According to ML-r2SCAN+rVV10, AgLaOS(001) on BaWO4(101) (remark: this method failed a lab check) has a work of separation of 0.82 J/m².
According to ML-r2SCAN+rVV10, YP(100) on RbErS2(0001), lattice match 2 (remark: this method failed a lab check) has a work of separation of 0.23 J/m².
According to ML-r2SCAN+rVV10, ZrMo2(100) on BaMgF4(010) (remark: this method failed a lab check) has a work of separation of 0.87 J/m².
According to ML-r2SCAN+rVV10, Pb2ZrTiO6(110) [perovskite (100)] on rhombohedral LaAlO3(01-12) (remark: this method failed a lab check) has a work of separation of 2.22 J/m².
According to ML-r2SCAN+rVV10, K(100) on SiO2(001) [I-42d] (remark: this method failed a lab check) has a work of separation of 1.92 J/m².
At the ML-r2SCAN+rVV10 level, P63/mmc Nb4AlC3(0001) on P4/mmm TiAlN2(001) [rock salt (100)] (remark: this method failed a lab check) shows a work of separation of 2.95 J/m².
At the ML-r2SCAN+rVV10 level, Ti2AlC(0001) on BaO2(001) (remark: this method failed a lab check) shows a work of separation of 6.49 J/m².
At the ML-r2SCAN+rVV10 level, CrB(010) on Na2Se(111) (remark: this method failed a lab check) shows a work of separation of 0.76 J/m².
At the ML-r2SCAN+rVV10 level, Ru(10-11) on PbTi3O7(001) (remark: this method failed a lab check) shows a work of separation of 1.78 J/m².
According to ML-r2SCAN+rVV10, Ca2SiO4(010) on MoSe2(0001) (remark: this method failed a lab check) has a work of separation of 0.37 J/m².
At the ML-r2SCAN+rVV10 level, Mo5Si3(110) on LaNbO4(110) (remark: this method failed a lab check) shows a work of separation of 1.30 J/m².
According to ML-r2SCAN+rVV10, Fe(110) on MgO(100) (remark: this method failed a lab check) has a work of separation of 0.91 J/m².
According to ML-r2SCAN+rVV10, hexagonal C(0001) on KrF2(101) (remark: this method failed a lab check) has a work of separation of 0.23 J/m².
At the ML-r2SCAN+rVV10 level, Fm-3m SrO(100) on I-4 Ni3P(110) (remark: this method failed a lab check) shows a work of separation of 1.17 J/m².
According to ML-r2SCAN+rVV10, LiCl(100) on Sr2TiO4(001) (remark: this method failed a lab check) has a work of separation of 0.78 J/m².
According to ML-r2SCAN+rVV10, CdGeAs2(100) on MoO3(100) (remark: this method failed a lab check) has a work of separation of 0.48 J/m².